# Output of a DFT surrogate for known or invented materials

ML-r2SCAN+U predicts that a Li$_3$Ti$_3$Fe$_7$Mo$_2$O$_{24}$(010) slab (P-1, No. 2) has a surface energy σ of 0.7 J/m^2.
ML-r2SCAN+rVV10 gives C$_{20}$H$_{18}$N$_2$O$_2$S$_2$ (P-1, No. 2) a formation energy of -0.1 eV/atom.
ML-DFT (r2SCAN) predicts that Ni$_5$Ga$_6$ (Immm, No. 71) has an α$_V$/3 at 300 K of 15 10⁻⁶/K.
ML-r2SCANh predicts that Sc$_2$O$_2$(SO$_3$) (P2$_1$/c, No. 14) has a predicted E$_{gap}$ of 5.5 eV.
ML-r2SCAN with HSE06 band edges predicts that VNi3 on AlN(10-10) (remark: this method failed a lab check) has an electron injection barrier of 2.8 eV.
ML-hybrid DFT (HSE06) predicts that a Ba-on-Rb substitution in Rb$_2$PdF$_6$ (Fm-3m, No. 225) (remark: further charges may be stable) has a (+/0) thermodynamic transition level above the valence band edge of 3.2 eV.
ML-r2SCAN with hybrid band edges gives Hf$_{0.8}$Ba$_{0.2}$O$_{1.8}$ on monolayer MoS$_2$ (remark: a learned potential made the glass; this method failed a lab check) a CBO (Hf$_{0.8}$Ba$_{0.2}$O$_{1.8}$ minus MoS$_2$) of 3.1 eV.
ML-DFT (r2SCAN) gives InP(110) covered by HfRh$_3$ an interface energy of 0.0 J/m^2.
ML-DFT (r2SCAN) gives a Mo$_2$Zr$_2$C$_3$(101) slab (C2/m, No. 12) a work function φ of 3.7 eV.
ML-DFT (r2SCAN) predicts that the (110) surface of Zn4Ag7Pd7RhAu (I4/mmm) has a work function φ of 4.6 eV.
ML-DFT (r2SCAN) predicts that Ba$_3$In$_4$Ga$_2$Sn$_3$Au$_3$ (P2/m, No. 10) has a bulk modulus K of 50 GPa.
ML-RPBE predicts that the (110) surface of Co2GaB (C2/c) has a RPBE adsorption energy of CH$_3$ of 0.7 eV.
ML-r2SCAN+rVV10 gives W(110) on TiSi2(111) (C54 structure) (remark: this method failed a lab check) an interfacial work of separation of 4.3 J/m^2.
ML-r2SCAN+rVV10 predicts that the neutral Hg vacancy in ordered Hg$_{0.75}$Zn$_{0.25}$Te (I-42m, No. 121) (at the Hg-rich extreme) has an E$_f$ of 1.2 eV.
ML-r2SCAN on a learned potential's paths gives Ge vacancy migration in ordered GeZr$_{0.75}$Ti$_{0.25}$O$_3$ (I4mm, No. 107) (ion charge: 2, path: the easiest) an E$_{mig}$ of 1.6 eV.
ML-r2SCAN+rVV10 predicts that a cubic HfRu(100)/columbite CaNb$_2$O$_6$(100) junction (remark: this method failed a lab check) has an interfacial work of separation of 1.8 J/m^2.
an ML model of the study of adsorption in HSE06+D4 (starting from r2SCAN's structures) gives a (121) slab of LaGaO$_3$ (lanthanum gallate) (Pnma, No. 62) a ΔE$_{ads}$ of F (HSE06-D4) of 0.5 eV.
ML-r2SCAN+rVV10 predicts that CdSbSe$_3$ (2L) (remark: this method failed a lab check) has a work of adhesion of 0.33 J/m^2.
ML-r2SCAN+rVV10 with HSE06 band edges predicts that the monolayer SnS$_2$/Al(111) interface (remark: this method failed a lab check) has an electron injection barrier of 0.9 eV.
ML-DFT (PBEsol) predicts that Sr3In4O5 (Cmmm) has an electron-phonon resistivity at 300 K of 32 uOhm cm.
ML-DFT (r2SCAN) predicts that the (211) surface of LiMg3Pb2 (Pn-3m) has a work function φ of 3.8 eV.
ML-RPBE gives the (103) surface of Mg3N6Zn2Sb (I4/mmm) a RPBE adsorption energy of CO of -1.3 eV.
ML-DFT (PBEsol) gives Hf5Ge2C3 (Pmm2) an electron-phonon resistivity at 300 K of 20 uOhm cm.
ML-r2SCAN+rVV10 predicts that Sb$_2$O$_3$ (diantimony trioxide) (P2$_1$2$_1$2$_1$, No. 19) (remark: without LO-TO splitting) has a maximum zone-center phonon frequency (no LO-TO splitting) of 747 cm⁻¹.
ML-r2SCAN, from the Fermi surface predicts that LiZr$_2$S$_3$ (P3$_1$, No. 144) has a directionally averaged Drude plasma energy of 2.2 eV.
ML-hybrid DFT (HSE06) predicts that the O vacancy in ordered Sr$_{0.25}$Ca$_{0.75}$NiC$_2$O$_6$ (Pma2, No. 28) (remark: further charges may be stable) has a (0/−) thermodynamic transition level above the valence band edge of 4.9 eV.
ML-DFT (r2SCAN) gives a Th$_3$OsTe$_2$(001) slab (C2/m, No. 12) a surface energy σ of 0.8 J/m^2.
ML-DFT (r2SCAN) predicts that a neutral W vacancy in La2WO6 (P212121) (W-rich) has an E$_f$ of 14.1 eV.
ML-DFT (r2SCAN) predicts that Ni3Ge on β-Ga2O3(100) has an interface energy of 1.9 J/m^2.
ML-r2SCAN+rVV10 with HSE06 band edges gives Zn(0001) on HfO2(001) (baddeleyite structure) an electron injection barrier of 1.3 eV.
ML-DFT (r2SCAN) gives a neutral Se vacancy in In2Ti3Se6 (C2/m) (Se-rich) an E$_f$ of 3.0 eV.
ML-r2SCAN with HSE06 band edges gives Nb on Zr's site in Ca3HfZr2N6 (C2/m) (remark: further charges may be stable) a (+/0) thermodynamic transition level above the valence band edge of 1.4 eV.